Surrogate-model predictions

PdSi(011) grown on ThRh$_3$(110); ML-estimated r²SCAN+rVV10; work of separation 4.3 J/m^2
Sc$_3$InN(100) grown on MgPd(110); ML-estimated r²SCAN+rVV10; work of separation 2.51 J/m^2